Estimates, from a fitted model

ML-estimated Debye characteristic temperature [kelvins]
IrSiSe: 390
MnZrSe3: 220
YBe13: 1000
HfNiPb: 290
NdZnGe: 320
TeSeO: 190
Nb2P0.1As0.9C: 520
Ta3Co3C: 370